# Learned estimates of DFT results

Calculations on MnTi4Se8 (P63/mmc) with ML-r2SCAN+rVV10 yield a heat of formation of -1.26 eV per atom. Calculations on orthorhombic CaNi₃Bi (Imma, no. 74) with ML-DFT-r2SCAN yield a heat of formation of -0.16 eV per atom. With ML-HSE06+D3, we obtain for AlSiTe (R-3m) a heat of formation of -0.28 eV per atom. Calculations on monoclinic La₄Ga₄Cl₅ (C2/m, no. 12) with ML-r2SCAN+rVV10 yield a heat of formation of -1.81 eV per atom.